crystal  symmetry  system  method  remark  result
amorphous W84Ge13N3  -  -  ML-DFT-r2SCAN  a learned potential made the glass  mass per unit volume 16.65 g cm⁻³
amorphous Si$_{0.74}$Mg$_{0.26}$O$_{1.059}$N$_{0.454}$  -  -  ML-r²SCAN+rVV10  a learned potential made the glass  E$_{form}$ -2.35 eV/atom
α-V$_2$C (110)/rhombohedral SbI$_3$ (10$\bar{1}$1)  -  -  ML-r²SCAN+rVV10 with HSE06 band edges  this method failed a lab check  Schottky barrier Φ$_n$ 0.57 eV
CaScInO$_4$  Pmc2$_1$  -  ML-DFT-HSE06  -  estimated band gap 4.70 eV
La$_{14}$Rh$_7$Pb$_3$Br$_7$O$_{32}$  P$\bar{1}$  -  ML-r²SCANh  -  ε$_∞$ 5.55
BeSnSiO$_5$ (110)  C2/c  from the bulk band edges  ML-DFT-r2SCAN  -  ionisation energy 8.59 eV
LaMgNTe  Amm2  neutral Mg vacancy ($\mathrm{V_{Mg}}$), at the Mg-rich extreme  ML-DFT-r2SCAN  -  formation energy E$_f$ 3.43 eV
SrNiPdAs$_2$  I$\bar{4}$m2  -  ML-DFT-r2SCAN  -  estimated band gap 0.00 eV
In$_{0.5625}$Al$_{0.25}$Ga$_{0.1875}$As$_{0.25}$P$_{0.75}$/In$_{0.375}$Al$_{0.625}$As$_{0.5625}$Sb$_{0.4375}$ interface, strained to In$_{0.125}$Al$_{0.875}$Sb (110)  -  -  ML-HSE06+SOC  this method failed a lab check  hole barrier from In$_{0.5625}$Al$_{0.25}$Ga$_{0.1875}$As$_{0.25}$P$_{0.75}$ into In$_{0.375}$Al$_{0.625}$As$_{0.5625}$Sb$_{0.4375}$ -0.22 eV
ordered Mg$_{0.9375}$Zn$_{0.0625}$O  P4/mmm  -  ML-DFT-r2SCAN  -  static dielectric constant 10.2
AgSbTeO$_6$  P$\bar{3}$1c  -  ML-r²SCANh  -  estimated band gap 1.70 eV
HoBi2O4I  P4/mmm  (201) surface  ML-DFT-r2SCAN  4f levels left out  ionisation energy 5.64 eV
Y$_5$Hf$_3$N$_8$  R$\bar{3}$m  pair of Hf_Y and Y_Hf antisite defects, charge: 0  ML-DFT-r2SCAN  -  antisite pair formation energy (nearby sites) -0.05 eV
Sc$_8$TaO$_6$  R$\bar{3}$  neutral O vacancy ($\mathrm{V_{O}}$), at the O-rich extreme  ML-DFT-r2SCAN  -  formation energy E$_f$ 6.32 eV
In(TeO$_3$)Cl  P2$_1$/c  -  ML-r²SCAN+rVV10  -  electron effective mass m* 1.29 mₑ
YRhGa$_3$Ge  Cmmm  -  ML-DFT-r2SCAN  -  modulus of elasticity in shear 45.4 GPa
amorphous Hf$_{0.83}$Zr$_{0.17}$O$_{1.063}$N$_{0.624}$  -  -  ML-r²SCAN+rVV10  a learned potential made the glass  mass per unit volume 9.25 g cm⁻³
Ti2In5 on c-BN(001)  -  -  ML-r²SCAN with HSE06 band edges  this method failed a lab check  Schottky barrier Φ$_n$ 2.92 eV
Zn$_2$GaAsN$_4$  I$\bar{4}$  Li on the Zn site ($\mathrm{Li_{Zn}}$)  ML-r²SCAN with HSE06 band edges  further charges may be stable  transition level ε(-/0) measured from the VBM 0.39 eV
CaZn$_2$N$_2$  P$\bar{3}$m1  Al on the Zn site ($\mathrm{Al_{Zn}}$)  ML-r²SCAN with HSE06 band edges  further charges may be stable  transition level ε(0/+) measured from the VBM 1.91 eV
cubic Rb$_2$S (111)/rhombohedral RbDyO$_2$ (0001) heterojunction  -  -  ML-r²SCAN+rVV10 with HSE06 band edges  4f levels left out  hole barrier from Rb$_2$S into RbDyO$_2$ 0.62 eV
SrZr20GaAgSn16  I-4m2  -  ML-DFT-r2SCAN  -  plasma energy 2.11 eV
Ba$_2$MgAs$_2$  Cmc2$_1$  300 K  ML-r²SCAN+rVV10  -  phonon thermal conductivity of the isotopically pure crystal 2.21 W/mK
Ruddlesden-Popper Ca$_3$Ti$_2$O$_7$  -  Nb on the Ti site ($\mathrm{Nb_{Ti}}$)  ML-DD-RSH-CAM  further charges may be stable  transition level ε(0/+) measured from the VBM 4.76 eV
Ba$_{12}$Hf$_3$Si$_2$Bi$_5$  C2/m  -  ML-r²SCAN+rVV10  -  formation energy per atom -0.67 eV/atom
RbMg$_8$AgSb$_6$O$_2$  P$\bar{1}$  -  ML-r²SCAN+rVV10  -  electron effective mass m* 0.42 mₑ
Zn$_3$BeTe$_4$  I$\bar{4}$2m  F on the Te site ($\mathrm{F_{Te}}$)  ML-r²SCAN+rVV10 with HSE06 band edges  further charges may be stable  transition level ε(-/0) measured from the VBM 1.17 eV
Mn$_3$CoP$_2$  Pmc2$_1$  -  ML-DFT-r2SCAN  -  incompressibility 132 GPa
GdHoAl$_2$Fe$_2$  I4/mmm  -  ML-DFT-r2SCAN  -  incompressibility 76 GPa
Er$_8$Cd$_7$Ag  P$\bar{3}$m1  neutral Cd vacancy ($\mathrm{V_{Cd}}$), at the Cd-rich extreme  ML-DFT-r2SCAN  -  formation energy E$_f$ 1.56 eV
amorphous 71.8SiO$_2$-15.4P$_2$O$_5$-12.8Al$_2$O$_3$ (mol%)  -  -  ML-r²SCAN+rVV10  a learned potential made the glass  mass per unit volume 2.32 g cm⁻³
Li$_2$Th$_2$S$_5$  Cmce  300 K  ML-r²SCAN+rVV10  -  phonon thermal conductivity of the isotopically pure crystal 2.02 W/mK